Machine-learning estimates, not calculations

Compound & Symmetry & Case & Functional & Remark & Result \\
\hline
hexagonal BN & - & complex of germanium in place of one boron atom and a nickel atom at an interstitial site & ML-HSE06 & shallow levels aren't counted & position of the 0/-1 level above the VBM 3.73 eV \\
GaN & P63mc & Ta migration by the interstitial mechanism, wurtzite, charge +5 & ML-estimated r2SCAN & - & energy barrier for diffusion (excluding formation) 1.87 eV \\
4H-SiC & - & extra O atom between lattice sites adjacent to the Ta-on-Si substitution & estimated HSE06 & - & binding energy when E_F lies at the valence band's top 0.62 eV \\
monoclinic HfO2 & - & 1NN complex of C occupying one O site with a single Be atom replacing Hf & surrogate HSE06 & - & binding energy with the Fermi level at mid-gap 4.56 eV \\
wurtzite AlN & P63mc & nearest-neighbor pair of Sn replacing an Al atom and Re at an Al site & ML-HSE06 & - & reaction energy gain for Re_Al(0) + Sn_Al(-1) → Re_Al–Sn_Al(-1) 0.85 eV \\
β-Ga2O3 & C2/m & 1NN complex of the Li_Ga substitutional defect with one F atom in an interstitial position & ML-predicted HSE06 & - & charge-conserving binding energy for Li_Ga(-1) + F_i(-1) → Li_Ga–F_i(-2) 0.61 eV \\